Estimated by a model fitted to DFT

ML-r2SCAN+rVV10 run on Te₂O₅ (001) grown on GaF₃ (011̄2) finished: interface separation energy = 1.59 J m-2
ML-r2SCAN+rVV10 run on P63/mmc Hf(0001) on Fm-3m TaC(100) finished: interface separation energy = 3.63 J m-2
ML-r2SCAN+rVV10 run on Y₆WO₁₂ (011̄2) grown on ZnSiN₂ (100) finished: interface separation energy = 1.9 J m-2
ML-r2SCAN+rVV10 run on CuGaSe₂ (101) grown on ZnSe (110) finished: interface separation energy = 0.34 J m-2
ML-r2SCAN+rVV10 run on YPt₂ (111) grown on Pd (110) finished: interface separation energy = 4.35 J m-2
ML-r2SCAN+rVV10 run on Ca₃SiO (100) grown on BP (110) finished: interface separation energy = 1.35 J m-2
ML-r2SCAN+rVV10 run on SrHg (110) grown on VNi₃ (112) finished: interface separation energy = 2.54 J m-2
ML-r2SCAN+rVV10 run on LiH (100) grown on SnSe (010) [Cmcm] finished: interface separation energy = 0.35 J m-2